Values estimated by a neural network for known or invented materials

compound, space group, theory, remark, result
Y4CoAg, C2/c, ML-DFT-LDA, -, G 18 GPa
monolayer WSSe (Se side down) on Co(0001), -, ML-r2SCAN+rVV10 with HSE06 band edges, this method failed a lab check, φ_Bn 0.9 eV